This document contains no calculations or measurements, only machine-learned estimates of what each named method would give. Some random noise has been added.

Based on ML-estimated r2SCAN, the relaxed adhesion energy (work per area to split the interface, minimized over which surface keeps the impurity) for the Mo(110)-on-V-ended A15-type V3Si(001) interface carrying O at 6.9 atoms per nm² (remark: not checked against measurements) is estimated at 2.19 J/m².
Property: interfacial work of separation (both surfaces relaxed, impurity retained by the one that binds it more strongly); system: a film of Nb(110) on Ru-ended caesium chloride-type RuSi(111) with an amount of Mn equivalent to 1/3 ML at the interface (remark: this method has passed no lab check, and failed one on pairs that react); ML-estimated r2SCAN+rVV10 value: 4.7 J/m2.
At the ML-estimated r2SCAN level, the work of separation for Cu(111) on N-ended TaN(10-12) (tungsten carbide structure) with 0.40 ML of Cl where the two meet (remark: not checked against measurements) is 0.11 J/m².
The table lists the ML-estimated r2SCAN+rVV10 relaxed separation work (lower of the values for leaving the impurity on the film or on the substrate) for Rh(001) bonded to LaAlO3(10-10) (rhombohedral perovskite structure) with Si at 1/4 monolayer coverage in between (remark: this method failed a lab check: a work of adhesion's change between two substrates) as about 1.88 J/m².
For a system consisting of an interface holding 7.2e14 atoms/cm² of Ti between NiAl(110) and Sc-ended ScB2(11-21) (aluminium diboride structure) (remark: not checked against measurements), the ML-estimated r2SCAN impurity-modified work of separation is 3.03 J/m2.
Within ML-estimated r2SCAN+rVV10, the relaxed adhesion energy (work per area to split the interface, minimized over which surface keeps the impurity) for an overlayer of Re(0001) on AlN(11-20) (wurtzite structure) with 0.46 ML of O at the buried interface (remark: this method failed its lab check) comes to about 1.6 J/m².
Q: What is the ML-estimated r2SCAN work of separation for a layer of Au(111) on a substrate of wurtzite-type BeO(11-20) with 0.13 ML of B sandwiched between them (remark: not checked against measurements)? A: 0.2 J/m2.
Checked the ML-estimated r2SCAN relaxed work of adhesion for the Ir(111)/scheelite-type CaWO4(001) stack with 0.85 ML of Cl between the layers (remark: not checked against measurements) and got 0.11 J/m2.
If you need the work of separation after relaxation for the Cu(001)/HfSiO4(101) (zircon structure) junction incorporating an amount of S equivalent to 0.83 ML (remark: not checked against measurements), ML-estimated r2SCAN gives about 0.3 J/m2.
ML-estimated r2SCAN relaxed separation work for Be(0001) in contact with rhombohedral MoB2-type MoB2(10-14) across an interface containing 0.56 ML of S (remark: not checked against measurements): about 1.6 J/m².
Applied to fluorite-type SrF2(111) coated with Ta(110), with 8.7e14 F atoms per square centimetre at the boundary (remark: this method failed a lab check: a work of adhesion's change between two substrates), ML-estimated r2SCAN+rVV10 gives the interfacial work of separation as about 0.6 J/m².
The ML-estimated r2SCAN prediction for the work of separation of the Sn(100)/CuAl2-type Mo2B(101) interface with C impurities at 5.0e14 cm⁻² (remark: not checked against measurements) is 1.3 J/m2.
The predicted work of separation for the Nb(110)/YF3(010) (β-YF3 structure) interface after the addition of 13.3 H atoms per square nanometre (remark: not checked against measurements), using ML-estimated r2SCAN, is 0.1 J/m².
Using ML-estimated r2SCAN+rVV10, we find that the impurity-modified work of separation for an overlayer of Pd(111) on rutile-type IrO2(110) with an amount of F equivalent to 0.83 ML at the buried interface (remark: this method has passed no lab check, and failed one on pairs that react) is 2.03 J/m².
